Within ML-r2SCAN+rVV10, potassium bromide (110) with a calcium molybdate (001) overlayer (remark: this method failed a lab check) is found to have a work of separation of 0.4 J/m².
Within ML-r2SCAN+rVV10, boron arsenide (110) with a manganese selenide (100) overlayer (remark: this method failed a lab check) is found to have a work of separation of 0.7 J/m².
lanthanum oxytelluride (101) with a niobium (100) overlayer was studied in ML-r2SCAN+rVV10 (remark: this method failed a lab check), where its work of separation equals 1.4 J/m².
Within ML-r2SCAN+rVV10, nickel monosilicide (001) with a Ba2ZnN2 (110) overlayer (remark: this method failed a lab check) is found to have a work of separation of 2.2 J/m².
Within ML-r2SCAN+rVV10, tetragonal molybdenum dioxide (100) with an ErMg (100) overlayer, fit 2 (remark: this method failed a lab check) is found to have a work of separation of 4.0 J/m².
Fm-3m ScN(100) on P63/mmc YSF(10-10), fit 2 was studied in ML-r2SCAN+rVV10 (remark: this method failed a lab check), where its work of separation equals 0.5 J/m².
Within ML-r2SCAN+rVV10, rhombohedral molybdenum disulfide (0001) with a SmSF (001) overlayer (remark: this method failed a lab check) is found to have a work of separation of 0.3 J/m².
Within ML-r2SCAN+rVV10, trigonal silica (01-11) with a titanium diselenide (0001) overlayer (remark: this method failed a lab check) is found to have a work of separation of 0.3 J/m².
Within ML-r2SCAN+rVV10, chromium dioxide (100) with a cubic praseodymium(III) oxide (110) overlayer (remark: this method failed a lab check) is found to have a work of separation of 1.3 J/m².
I4/mcm KN3(100) on Fm-3m Cu(111) was studied in ML-r2SCAN+rVV10 (remark: this method failed a lab check), where its work of separation equals 0.7 J/m².
Ba2ZnAs2 (010) with a diplatinum silicide (112) overlayer was studied in ML-r2SCAN+rVV10 (remark: this method failed a lab check), where its work of separation equals 1.4 J/m².
Within ML-r2SCAN+rVV10, Hf5Al3N (10-10) with a CdZnTe2 (100) [zincblende (110)] overlayer, fit 3 (remark: this method failed a lab check) is found to have a work of separation of 1.6 J/m².
copper dialuminide (110) with a strontium fluoride (110) overlayer was studied in ML-r2SCAN+rVV10 (remark: this method failed a lab check), where its work of separation equals 0.9 J/m².
Within ML-r2SCAN+rVV10, Ru7B3 (0001) with a SrSn (010) overlayer (remark: this method failed a lab check) is found to have a work of separation of 2.5 J/m².
barium metasilicate (001) with a platinum digermanide (101) overlayer, fit 2 was studied in ML-r2SCAN+rVV10 (remark: this method failed a lab check), where its work of separation equals 0.7 J/m².
Within ML-r2SCAN+rVV10, aluminum fluoride (10-14) with a ZrRu (110) overlayer (remark: this method failed a lab check) is found to have a work of separation of 1.3 J/m².
Within ML-r2SCAN+rVV10, potassium trisulfide (110) with a lanthanum dihydride (111) overlayer (remark: this method failed a lab check) is found to have a work of separation of 1.2 J/m².
lanthanum tantalate (100) with an antimony trisulfide (100) overlayer was studied in ML-r2SCAN+rVV10 (remark: this method failed a lab check), where its work of separation equals 0.5 J/m².
Within ML-r2SCAN+rVV10, zinc chloride (110) with a Nb2AlC (0001) overlayer (remark: this method failed a lab check) is found to have a work of separation of 1.9 J/m².
Within ML-r2SCAN+rVV10, cobalt disilicide (110) with a lanthanum gallate (100) overlayer (remark: this method failed a lab check) is found to have a work of separation of 2.1 J/m².
scandium oxide (100) with a tantalum nitride (10-11) (P-62m) overlayer was studied in ML-r2SCAN+rVV10 (remark: this method failed a lab check), where its work of separation equals 1.8 J/m².
Within ML-r2SCAN+rVV10, Fm-3m SrSe(100) on Pm-3m BaZrO3(100) (remark: this method failed a lab check) is found to have a work of separation of 1.0 J/m².
Within ML-r2SCAN+rVV10, Sm2O2Se (01-11) with a CoPt (101) overlayer (remark: this method failed a lab check) is found to have a work of separation of 1.4 J/m².
Within ML-r2SCAN+rVV10, cubic lead titanate (110) with a barium zirconate (110) overlayer (remark: this method failed a lab check) is found to have a work of separation of 3.0 J/m².